Estimates, from a fitted model

# ML-estimated lattice constant c [Å]; ML-estimated melting temperature [K]
YMn0.1Si2Fe1.9 (#139) | 10.95, 1785
P4/nmm ErAgAs2 | 9.20, 1338
I$\bar{4}$2d Cu$_2$Ni$_2$Ga$_{0.75}$In$_{0.25}$Sb | 7.63, 1081
I$\bar{4}$2d CoH$_6$C$_4$N$_3$ | 8.39, 530
I4/m Sr$_2$AlSbO$_6$ | 8.23, 2168
P4$_2$/mnm Co$_2$TeO$_6$ | 7.39, 1551
R$\bar{3}$c Sr$_2$Au$_{7.84}$Al$_{1.16}$ | 9.29, 1356
R$\bar{3}$m Li$_{0.4}$Y$_{0.4}$Co$_{0.6}$O$_2$ | 16.56, 1369
P31m Rb$_3$Nb$_5$O$_{14}$ | 7.49, 1546
I41/a Ba0.6Ca0.4MoO4 | 12.75, 1670
P4/n NaAg7O4 | 6.64, 967
P6$_3$/m Br$_3$Ce$_3$O$_6$W | 6.08, 1726
P$\bar{4}$2$_1$m KEuZrO$_4$ | 8.57, 1960
I4mm NaSmSb$_3$ | 9.82, 1123
I$\bar{4}$2m Ag$_{0.123}$Cu$_{1.927}$Mn$_{0.98}$Sn$_{0.99}$Se$_4$ | 11.58, 1017
P6/mmm KP$_4$O$_6$Cl | 8.09, 686
P$\bar{3}$m1 Tb$_2$CF$_2$ | 7.33, 1993
P$\bar{3}$m1 KAu$_3$Se$_2$ | 5.33, 831
R3c BiIn0.91Sc0.09O3 | 13.86, 1452
P4/mmm KAg$_4$Se$_3$ | 8.86, 1005
R$\bar{3}$c Sr$_8$MnGe$_6$O$_{21}$ | 14.09, 1664
P4$_1$2$_1$2 Dy$_2$Mo$_3$In$_4$ | 6.46, 1570
P4/nmm EuPdSeO | 10.08, 1553
P$\bar{4}$2$_1$m Eu$_2$MnGe$_2$O$_7$ | 5.63, 1621